Properties predicted by machine learning for known or invented materials (not simulated directly).

At the ML-r2SCAN+rVV10 level, C4H10N4S2 in P21/c shows a m_h* of 5.5 m₀.
At the ML-r2SCAN+rVV10 level, the Fe(110)–VC(110) (rock salt type) interface (remark: this method failed a lab check) shows a work of interfacial separation per unit area of 5.05 J/m^2.
At the ML-r2SCAN+rVV10 level, Zn2Cd3Se4S in Imm2 shows a formation energy from the elements of -0.77 eV/atom.
At the ML-r2SCAN+rVV10 level, Ge3Sb8Se2S7O21 in R3 shows an electron band mass of 2.21 m₀.